Cs8Sr7CdO12 (space group #146) was studied in ML-HSE06, where its predicted band gap E_g equals 3.1 eV.

Within ML-r²SCAN+D3, amorphous As38Sb11Se21S30 (remark: a learned potential made the glass) is found to have a predicted E_g (without band tails) of 1.7 eV.

Within ML-r²SCAN, LiGeAsWO8 (space group #4) (remark: without LO-TO splitting) is found to have a highest phonon wavenumber at q = 0 (without LO–TO splitting) of 964 cm-1.

Within ML-r²SCAN with HSE06 band edges, FeCo2Si on c-BN(110) (remark: this method failed a lab check) is found to have an E_c − E_F at the interface of 3.0 eV.

Within ML-r²SCAN with HSE06 band edges, a Ti_Si center in SiC (space group #186) (under the most favorable growth conditions for the defect) (remark: further charges may be stable) is found to have a formation energy ΔE_f with the Fermi level at the center of the bandgap of 2.3 eV.

the Si/P0.8Mg0.2O2.2 interface was studied in ML-r²SCAN with hybrid band edges (remark: a learned potential made the glass; this method failed a lab check), where its conduction band offset (P0.8Mg0.2O2.2 relative to Si) equals 3.8 eV.

Within ML-HSE06 + spin-orbit coupling, In0.3125Ga0.6875Sb/In0.625Ga0.375P on InP(110) (remark: this method failed a lab check) is found to have a band offset VBM(In0.3125Ga0.6875Sb) − VBM(In0.625Ga0.375P) of 1.3 eV.

Within ML-r²SCAN+rVV10, As and Si on each other's sites in SiAs4Se8 (space group F-43m) (charge: 0) is found to have a site-exchange energy for two neighboring atoms of 1.0 eV.

Within ML-r²SCAN+rVV10 with HSE06 band edges, the Bi2TeO5 (100)/LaSF (001) interface is found to have a band offset VBM(Bi2TeO5) − VBM(LaSF) of -0.2 eV.

Within ML-r²SCAN, ScMgCo4B4 (space group #123) is found to have a predicted band gap E_g of 0.0 eV.

Mg2Si2As3P (space group C2) was studied in ML-DD-RSH-CAM with spin-orbit coupling, where its predicted band gap E_g equals 1.9 eV.

Sc6GeTe3Ba2 (space group C2/m) was studied in ML-r²SCAN+rVV10, where its elastic shear modulus equals 29 GPa.